Surrogate-model predictions

Calculations on cubic CuBr(111)A/rhombohedral NaLuS$_{2}$(0001) with estimated r²SCAN+rVV10 yield a work per unit area to separate the interface into two free surfaces of 0.48 J/m^2.